| Compound | Symmetry | Method | Remark | Result |
|---|---|---|---|---|
| PdBi2/single-layer GaS contact | - | ML-r2SCAN+rVV10 with HSE06 band edges | this method failed a lab check | electron barrier 0.38 eV |
| AsO (111) | Cmmm | ML-r²SCAN | - | surface energy 0.06 J/m² |